Output of a DFT surrogate for real and hypothetical materials

crystal	symmetry	theory	remark	result
amorphous Sb41Ge18Se41	-	ML-r²SCAN+rVV10	a learned potential made the glass	Young's modulus 25.9 GPa
thallium magnesium manganese chloride (TlMgMnCl6)	P-3	ML-r²SCAN+U+rVV10	-	estimated Eg 0.22 eV
Al0.8125In0.1875As/GaP0.1875As0.8125 heterostructure, coherently strained to (001)-oriented InP	-	ML-HSE06 + SOC	this method failed a lab check	band offset CBM(GaAs0.8125P0.1875) − CBM(In0.1875Al0.8125As) -0.43 eV
non-crystalline silicon-tellurium-selenium-sulfur (19 at.% Si, 26 at.% Te, 51 at.% Se and 4 at.% S)	-	ML-r²SCAN+D3	a learned potential made the glass	form. energy -0.20 eV atom⁻¹